FeRh6Cu2 (space group Fmmm); ML-r²SCAN; log moment slope with log volume: 0.9
triclinic Co3In15ZnAl2 (space group P1, triclinic); ML-r²SCAN; log moment slope with log volume: 5.9
monoclinic Ni8Fe3Mn4Sc (space group P21/m, monoclinic); ML-r²SCAN; log moment slope with log volume: 0.6
CoV2Te2O10 (space group P-1); ML-r²SCAN+U; log moment slope with log volume: 0.1
LaYLu2Cr4O12 (space group P21212); ML-r²SCAN+U; log moment slope with log volume: 0.2
orthorhombic ZnNi4Mn (space group Cmmm, orthorhombic); ML-r²SCAN; log moment slope with log volume: 0.7
monoclinic CrNbYO6 (space group P21/m, monoclinic); ML-r²SCAN+U; log moment slope with log volume: 0.5
BaCaMnO3 (space group Cmcm); ML-r²SCAN+rVV10; log moment slope with log volume: 0.1
orthorhombic Y3Ru5 (space group Cmmm, orthorhombic); ML-r²SCAN; log moment slope with log volume: 5.2
tetragonal GaCo2Mo2Zr2Si (space group I-4m2, tetragonal); ML-r²SCAN; log moment slope with log volume: 4.5
orthorhombic NiGdGe2 (space group Cmcm, orthorhombic); ML-r²SCAN; log moment slope with log volume: 0.0
orthorhombic RuBa2O6 (space group Cmcm, orthorhombic); ML-r²SCAN; log moment slope with log volume: 0.3
monoclinic Rh4HgMn2Ta2Th2 (space group C2/c, monoclinic); ML-r²SCAN; log moment slope with log volume: 0.8
hexagonal Ni5Mg4B7 (space group P-62m, hexagonal); ML-r²SCAN; log moment slope with log volume: 2.8
tetragonal RhMnCaGe2 (space group I-4m2, tetragonal); ML-r²SCAN; log moment slope with log volume: 0.7
hexagonal NiSc6P2 (space group P-62m, hexagonal); ML-r²SCAN+rVV10; log moment slope with log volume: 0.3